Within ML-r²SCAN, tetragonal ThNiN2 (P4/mmm) is found to have a resistivity at 300 K of 27.5 μΩ cm.
orthorhombic Co2Y3Ge3 (Cmcm) was studied in ML-r²SCAN, where its resistivity at 300 K equals 66 μΩ cm.
Within ML-GGA-PBEsol, CoSi26C27 (F-43m) is found to have a resistivity at 300 K of 19.8 μΩ cm.
Within ML-GGA-PBEsol, trigonal V2Se3N (P-3m1) is found to have a resistivity at 300 K of 101 μΩ cm.
rhombohedral SnPd3Ba2 (R-3m) was studied in ML-PBEsol + SOC, where its resistivity at 300 K equals 34.9 μΩ cm.
hexagonal Fe3V (P-6m2) was studied in ML-PBEsol + SOC, where its resistivity at 300 K equals 23.4 μΩ cm.
monoclinic V2Hf2C3 (C2/m) was studied in ML-r²SCAN, where its resistivity at 300 K equals 25.3 μΩ cm.
Ca3YSc3Te8 (R3m) was studied in ML-r²SCAN, where its resistivity at 300 K equals 51 μΩ cm.
orthorhombic GaCo2Ca (Pmma) was studied in ML-GGA-PBEsol, where its resistivity at 300 K equals 25.5 μΩ cm.
Si6Mo2Ir11Rh3 (P-3m1) was studied in ML-r²SCAN, where its resistivity at 300 K equals 22.0 μΩ cm.
trigonal PdIr2In4Li (P3121) was studied in ML-r²SCAN, where its resistivity at 300 K equals 22.1 μΩ cm.
Within ML-r²SCAN, tetragonal Rh4Nb (I4/m) is found to have a resistivity at 300 K of 20.7 μΩ cm.
Within ML-PBEsol + SOC, AlMo6IrPtW (P63/mmc) is found to have a resistivity at 300 K of 53 μΩ cm.
Within ML-r²SCAN, Ba3Au4Sb4 (Immm) is found to have a resistivity at 300 K of 72 μΩ cm.
Within ML-r²SCAN, monoclinic InPt2Li2 (C2/c) is found to have a resistivity at 300 K of 11.0 μΩ cm.
hexagonal In3AuRh2Y3 (P-62m) was studied in ML-r²SCAN, where its resistivity at 300 K equals 44.1 μΩ cm.
Within ML-GGA-PBEsol, monoclinic AlBe5Ni6 (P2/m) is found to have a resistivity at 300 K of 5.3 μΩ cm.
Within ML-r²SCAN, rhombohedral V5Mn9U6Se20 (R3) is found to have a resistivity at 300 K of 176 μΩ cm.
Within ML-PBEsol + SOC, CsHf3Ag2Te4 (P-1) is found to have a resistivity at 300 K of 111 μΩ cm.
Within ML-r²SCAN, monoclinic Rh6Ti5Ge (P2/m) is found to have a resistivity at 300 K of 77 μΩ cm.
cubic Sn2In4RbK2 (Im-3) was studied in ML-r²SCAN, where its resistivity at 300 K equals 91 μΩ cm.
tetragonal YSe4 (P4/mcc) was studied in ML-r²SCAN, where its resistivity at 300 K equals 77 μΩ cm.
tetragonal Mg5PtY (P4/mmm) was studied in ML-PBEsol + SOC, where its resistivity at 300 K equals 14.4 μΩ cm.
Within ML-r²SCAN, orthorhombic SnNi2Pr2 (Immm) is found to have a resistivity at 300 K of 58 μΩ cm.